Crystal  Method  Remark  Separation work [J m-2]
CoTe bilayer  ML-r2SCAN+rVV10  this method failed a lab check  0.37